Machine-learning estimates, not calculations

We ran estimated r2SCAN+rVV10 on a trigonal HfTe$_{2}$(0001)/tetragonal ScVO$_{4}$(100) junction (remark: this method failed a lab check: work of separation) and found that its work per unit area to separate the interface into two free surfaces is 0.31 J m⁻².
We ran estimated r2SCAN+rVV10 on Au(001) on YVO4(100) (zircon structure) (remark: this method failed a lab check: a work of adhesion's change between two substrates) and found that its reversible work per unit area to separate the interface into two free surfaces is 0.63 J m⁻².
When a cubic MgPd(100)/hexagonal WC(10$\bar{1}$0) junction is calculated with estimated r2SCAN+rVV10, the work per unit area to separate the interface into two free surfaces is 3.23 J m⁻².
When an α-MoB(001)/α-Ti$_{3}$AlC$_{2}$(0001) junction is calculated with estimated r2SCAN+rVV10, the work per unit area to separate the interface into two free surfaces is 5.19 J m⁻².